Neural-network predictions for materials that may not exist (not simulated directly)

amorphous Si77Sc23 oxynitride with 50% N by ML-r2SCAN meta-GGA (remark: a learned potential made the glass) -> ε(0) 9
Si₀.₈Al₀.₂O₀.₈₉N₀.₆₇ glass by ML-r2SCAN meta-GGA (remark: a learned potential made the glass) -> ε(0) 6.7
W₆₄S₂₅Ta₁₁ glass by ML-r2SCAN meta-GGA (remark: a learned potential made the glass) -> ε(0) 18
Si₀.₈₉B₀.₁₁O₁.₁₂N₀.₅₅ glass by ML-r2SCAN meta-GGA (remark: a learned potential made the glass) -> ε(0) 5.0
amorphous Si53La21Te26 by ML-r2SCAN meta-GGA (remark: a learned potential made the glass) -> ε(0) 19
Al₂O₃-SiO₂-Bi₂O₃-B₂O₃ glass (molar ratio 45.5:37.4:14.6:2.4) by ML-r2SCAN meta-GGA (remark: a learned potential made the glass) -> ε(0) 9
Nb₂O₅-TeO₂ glass (molar ratio 47.1:52.9) by ML-r2SCAN meta-GGA (remark: a learned potential made the glass) -> ε(0) 26
GeO₂-ZrO₂-TiO₂-SiO₂ glass (24 mol% ZrO₂, 22 mol% TiO₂ and 12 mol% SiO₂, balance GeO₂) by ML-r2SCAN meta-GGA (remark: a learned potential made the glass) -> ε(0) 11